## Sc8Al8Ru3W9 (P321)
ML-r2SCAN meta-GGA results
plasma frequency: 1.77 eV

## cubic Mg3AgRuRh (F-43m)
ML-r2SCAN meta-GGA results
plasma frequency: 4.33 eV

## Fe3Ni4HfO12 (Im-3)
ML-r2SCAN+U results
plasma frequency: 2.00 eV

## orthorhombic Sr2Au2Ga (Fdd2)
ML-r2SCAN meta-GGA results
plasma frequency: 2.81 eV

## LaI2 (P42/nmc)
ML-r2SCAN+rVV10 results
plasma frequency: 2.31 eV

## monoclinic Ti8PtPd2 (C2/m)
ML-r2SCAN meta-GGA results
plasma frequency: 2.15 eV

## tetragonal LaPdAl5 (P4/mmm)
ML-r2SCAN meta-GGA results
plasma frequency: 5.01 eV

## PdZn3 (Pm-3m)
ML-r2SCAN meta-GGA results
plasma frequency: 8.55 eV

## rhombohedral Ca3PdPt8 (R3m)
ML-r2SCAN meta-GGA results
plasma frequency: 4.19 eV

## CaLaMgGa (F-43m)
ML-r2SCAN meta-GGA results
plasma frequency: 2.85 eV

## tetragonal ZrBe2Si (I-4m2)
ML-r2SCAN meta-GGA results
plasma frequency: 3.80 eV

## tetragonal NbWSi4 (P4/mmm)
ML-r2SCAN meta-GGA results
plasma frequency: 3.55 eV

## orthorhombic LaZrRu10 (Pmmm)
ML-r2SCAN meta-GGA results
plasma frequency: 4.46 eV

## tetragonal Co2LaSc (P4/ncc)
ML-r2SCAN, from the Fermi surface results
mean plasma frequency: 2.45 eV

## monoclinic Nb5Ru4B (Pm)
ML-r2SCAN meta-GGA results
plasma frequency: 2.88 eV

## SrMgPdSn2 (I-4m2)
ML-r2SCAN meta-GGA results
plasma frequency: 4.44 eV